Estimates, from a fitted model

# ML-estimated Debye temperature θ_D [kelvins]
sodium aluminum selenide (Na2Al2Se7) 188
CeC2As2 260
CrO2Mo 511
calcium barium iron antimonide (Ca0.736Ba0.184Fe4Sb12.04) 293
Nb0.2CoSbS0.6 383
W0.6Mo0.4 intermetallic 402
K2Cr3P3 279
AgNdPb2 intermetallic 168
Ir0.846Cr0.054Sb0.84Se 288
Ca3Mg0.04Ni0.96RhO6 425
Li5Rh4 339
indium telluride (InTe2) 161
La3Ni2B2O3 350
Li0.3TaSeS 221
Y(IRh)2 167
SrGa13 intermetallic 266